Estimates, from a fitted model

Columns: ML-estimated average atomic volume [Å³]; ML-estimated bulk modulus [GPa]
LaAl0.8Ge1.2 | 24 76
KW6NF18 (P63/m) | 13.9 46.8
NaLa5C2Cl10 | 26 41.4
Cr3As | 12.9 126
KTiMnF6 | 14.6 54
monoclinic LiV2AgSe4F4 (P2/c) | 17.5 37.3
Sb5Fe2O2 | 19.6 62
H4BaC2SeO3F | 12.6 23.4
Rb2TeBr0.4Cl5.6 | 30 15.5
Ba2Al5HO10 | 13.0 87
C16H12MnN10O2 | 11.1 15.4
Sr0.15Ba0.85CaGe2 | 28 41.1
Er0.8Nd0.2Rh2Si2 | 16.2 159
Cs2MoSe4 | 37 12.5
LiYbS3Cl4O6 | 19.0 18.5
NbGeAs | 16.8 153